Estimated by a model fitted to DFT

A complex of In on the Hf site and a Co interstitial in monoclinic HfO2 was studied in ML-estimated HSE06 (remark: shallow levels aren't counted), where its thermodynamic -1/-2 level above the valence band equals 5.2 eV.